# Learned estimates of DFT results for known or invented materials (not simulated directly)

In0.25Ga0.75As0.1875Sb0.8125/In0.625Ga0.375As on In0.9375Ga0.0625P(001) | ML-HSE06 + spin-orbit coupling (remark: this method failed a lab check) | barrier height for electrons going from In₀.₂₅Ga₀.₇₅As₀.₁₈₇₅Sb₀.₈₁₂₅ to In₀.₆₂₅Ga₀.₃₇₅As -0.7 eV
tetragonal Ti₄Nb₃Al₉ in P4/mmm | ML-DFT-r2SCAN | estimated band gap Eg 0.0 eV
tetragonal Sr₆YCd₅Ag in P-4m2 | ML-DFT-r2SCAN | modulus of rigidity 15 GPa
orthorhombic Li₂GeO₃ in Cmc2₁ | ML-DFT-HSE06 (remark: without LO-TO splitting) | highest-frequency Γ mode without LO–TO splitting 844 1/cm
tetragonal MnPaMoO₆ in P4₂nm | ML-r²SCAN+U | me* 6 m0
orthorhombic SrCaMg₃Si₁₀ in Pnma | ML-G₀W₀@HSE06 with spin-orbit coupling | estimated band gap Eg 0.7 eV
SmAmO3 in Ibca, (110) surface | ML-DFT-r2SCAN (remark: 4f levels left out) | ionisation energy 3.3 eV
amorphous N60B24Zn9P7 oxide | ML-DFT-r2SCAN (remark: a learned potential made the glass) | zero-frequency dielectric constant 6.5